Machine-learning estimates, not calculations

Within ML-estimated r2SCAN+rVV10, P4/mmm SrNb4O6(001) on P4/nmm BiOI(001) (remark: this method failed a lab check: work of separation) is found to have a W_sep of 1.04 J m⁻². Within ML-estimated r2SCAN+rVV10, the Ta2Se3 (10-1)/Sb2Se3 (100) interface (remark: this method failed a lab check: work of separation) is found to have a W_sep of 0.27 J m⁻². Within ML-estimated r2SCAN+rVV10, the CoSn (0001)/LiO (0001) interface (remark: this method failed a lab check: work of separation) is found to have a W_sep of 0.92 J m⁻². the ScS (100)/YZn (111) interface was studied in ML-estimated r2SCAN+rVV10, where its W_sep equals 1.23 J m⁻².